Machine-learning estimates, not calculations

According to estimated HSE06, a pair made of a tin-for-calcium substitution and a hydrogen interstitial (Sn(Ca)–H(i)) in cubic CaF2 has an E_bind (isolated defects minus complex) for Sn(Ca)²⁺ + H(i)¹⁺ -> (Sn(Ca)–H(i))³⁺ of -0.63 eV.